These calculated values have been blurred a little, so none is exact

## zinc-blende gallium monoarsenide, N_As–Sn_Ga complex
approximate HSE06 results
complex binding energy (neutral pair from neutral constituents, energy released on pairing): -0.25 eV

## wurtzite gallium mononitride [P63mc], Fe_Ga–Ga_i complex
approximate HSE06 results
remark: Fe_Ga–Ga_i(+3) has rearranged away from the named sites
complex binding energy (Fermi energy at the valence band edge, energy released on pairing): 1.83 eV